{"formula": "palladium containing dissolved potassium at 550 kelvin", "xc": "ML-r²SCAN", "free energy of segregation to grain boundaries [eV]": -0.98}
{"formula": "Rb2Te5", "sg": "#12", "xc": "ML-r2SCAN+rVV10", "remark": "without LO-TO splitting", "top optical phonon [cm⁻¹]": 168}
{"formula": "Sr4SiN4", "sg": "#14", "case": "lithium on the strontium site", "xc": "ML-DD-RSH-CAM", "remark": "further charges may be stable", "transition level above valence band (0/-1) [eV]": 0.95}
{"formula": "Zn3Fe3(PO4)4", "sg": "P1", "xc": "ML-r2SCAN+U and HSE06", "static permittivity": 8.5}
{"formula": "monolayer GeSe on Rh(100)", "xc": "ML-r2SCAN+rVV10", "unrelaxed work of separation [J/m²]": 3.73}
{"formula": "(001)-oriented RbNiUS3 surface", "sg": "#63", "xc": "ML-rev-vdW-DF2", "work function [eV]": 3.75}
{"formula": "Mg4Ga5Al3O16", "sg": "Pmma", "case": "(001) surface", "xc": "ML-r²SCAN", "surface energy [J/m²]": 1.32}
{"formula": "Mg12In3Sb9Rh4", "sg": "#194", "xc": "ML-r²SCAN", "shear modulus [GPa]": 28.5}